According to ML-r2SCAN+rVV10 with HSE06 band edges, Co (0001) bonded to Ta2O5 (110) has an electron barrier of 1.75 eV.

According to ML-r2SCAN+rVV10 with HSE06 band edges, In (101) bonded to PbWO4 (001) has an electron barrier of 0.95 eV.

According to ML-r2SCAN+rVV10 with HSE06 band edges, Pd (111) bonded to diamond-type C (001) has an electron barrier of 4.44 eV.

According to ML-r2SCAN+rVV10 with HSE06 band edges, Al3Sc(111) on SrO(001) (rock salt structure) has an electron barrier of 1.35 eV.

According to ML-r2SCAN+rVV10 with HSE06 band edges, Pt (111) bonded to BaO-terminated BaZrO3 (001) has an electron barrier of 2.58 eV.

At the ML-r2SCAN+rVV10 with HSE06 band edges level, La (111) bonded to BaF2 (110) shows an electron barrier of 1.80 eV.

According to ML-r2SCAN+rVV10 with HSE06 band edges, Ru(0001) on TiO2(001) (anatase structure) has an electron barrier of 0.42 eV.

According to ML-r2SCAN+rVV10 with HSE06 band edges, Na(110) on MgF2(110) (rutile structure) has an electron barrier of 1.47 eV.

According to ML-r2SCAN+rVV10 with HSE06 band edges, AgMg(110) on MgF2(101) (rutile structure) has an electron barrier of 2.31 eV.

According to ML-r2SCAN+rVV10 with HSE06 band edges, Sn (100) bonded to MgCO3 (10−14) has an electron barrier of 2.70 eV.

According to ML-r2SCAN+rVV10 with HSE06 band edges, Ir (111) bonded to BeO (11−20) has an electron barrier of 5.76 eV.

At the ML-r2SCAN+rVV10 with HSE06 band edges level, K (110) bonded to MgO (001) shows an electron barrier of 2.43 eV.